Properties predicted by machine learning (not simulated directly)

Task: estimate the ML-hybrid DFT (HSE06) result for tetragonal Hf₃O₈Ti (I4̄2m, no. 121).
Answer: static k value 40.9

Q: What does ML-r2SCAN+U, with HSE06's ε∞ give for orthorhombic AsLiNiO₄ (Pnma, no. 62)?
A: The static k value is 8.2.

Task: estimate the ML-r2SCAN+U, with HSE06's ε∞ result for triclinic Li₇O₁₆W₅ (P1̄, no. 2).
Answer: static k value 17.3

Task: estimate the ML-r2SCAN+U and HSE06 result for cubic CeF₆Fr₂Na (Fm3̄m, no. 225).
Answer: static k value 8.8

Q: What does ML-r2SCAN+U and HSE06 give for rhombohedral manganese tungsten oxide (R32, no. 155)?
A: The static k value is 21.4.

Q: What does ML-r2SCAN and r2SCAN+rVV10 give for trigonal Ba₂S₄Sn (P3̄, no. 147)?
A: The static k value is 13.4.

Task: estimate the ML-r2SCAN+D4 result for monoclinic As₂O₇W (P2₁/c, no. 14).
Answer: static k value 9.8

Task: estimate the ML-DFT (r2SCAN) result for CsBF4 (Pnma).
Answer: static k value 5.00

Q: What does ML-r2SCAN+U+rVV10 give for Ra2B2O5 (P-1)?
A: The static k value is 9.0.

Task: estimate the ML-r2SCAN+U and HSE06 result for monoclinic CaCs₄F₁₂Hg₃ (Pc, no. 7).
Answer: static k value 10.1

Q: What does ML-PBE0 give for Ca3Ti2O7 (Pm)?
A: The static k value is 71.

Task: estimate the ML-r2SCAN+U, with HSE06's ε∞ result for Ba3U2VO9 (P-3m1).
Answer: static k value 23.1

Task: estimate the ML-r2SCANh result for rhombohedral cadmium aluminum oxide (R3̄m, no. 166).
Answer: static k value 7.2

Q: What does ML-hybrid DFT (HSE06) give for tetragonal O₁₆Se₂Sr₇U (I4̄2d, no. 122)?
A: The static k value is 15.5.

Task: estimate the ML-r2SCAN and r2SCAN+rVV10 result for monoclinic Ba₂Bi₂O₂Te₃ (C2/m, no. 12).
Answer: static k value 39.4

Task: estimate the ML-DFT (r2SCAN) result for orthorhombic CaO₄Yb₂ (Pnma, no. 62).
Answer: static k value 19.9

Q: What does ML-hybrid DFT (HSE06) give for monoclinic In₅Se₁₂Tb₃ (P2₁/m, no. 11)?
A: The static k value is 19.5.

Q: What does ML-DFT (r2SCAN) give for monoclinic BiCd₂GaS₅ (Cm, no. 8)?
A: The static k value is 20.2.

Q: What does ML-DFT (r2SCAN) give for Ce(TiO4)Cl (Pnma)?
A: The static k value is 38.9.

Task: estimate the ML-DFT (r2SCAN) result for Ba2Ag2ThSe5 (C2/m).
Answer: static k value 15.5

Q: What does ML-DFT (r2SCAN) give for hexagonal Al₂Cs₃F₉ (P6₃/mmc, no. 194)?
A: The static k value is 5.92.

Task: estimate the ML-DFT (r2SCAN) result for LaY3In4O12 (R-3c).
Answer: static k value 19.2

Task: estimate the ML-hybrid DFT (HSE06) result for monoclinic N₂NbO₄SrTbZr (Pc, no. 7).
Answer: static k value 45.2

Task: estimate the ML-DFT (r2SCAN) result for CdSeO3 (P21/m).
Answer: static k value 10.3

Task: estimate the ML-r2SCAN and HSE06 result for trigonal NdO₆OsRu (P3̄1c, no. 163).
Answer: static k value 21.5

Q: What does ML-r2SCAN and r2SCAN+rVV10 give for orthorhombic BeMgSe₂ (Pmn2₁, no. 31)?
A: The static k value is 7.5.

Q: What does ML-r2SCAN+U and HSE06 give for triclinic BaCo₂O₁₄V₄ (P1̄, no. 2)?
A: The static k value is 10.7.

Q: What does ML-r2SCAN and r2SCAN+rVV10 give for trigonal Cu₂PbSe₄Sn (P3₁21, no. 152)?
A: The static k value is 32.7.

Task: estimate the ML-r2SCANh result for hexagonal lithium iodate.
Answer: static k value 7.6

Q: What does ML-r2SCAN+U, with HSE06's ε∞ give for cubic GdLiO₆Ti₂ (F4̄3m, no. 216)?
A: The static k value is 82.

Task: estimate the ML-PBEsol+U result for double perovskite bismuth nickel manganese oxide (P2₁/c, no. 14).
Answer: static k value 58.6

Q: What does ML-r2SCAN and r2SCAN+rVV10 give for monoclinic GePtSe₄ (C2/m, no. 12)?
A: The static k value is 18.2.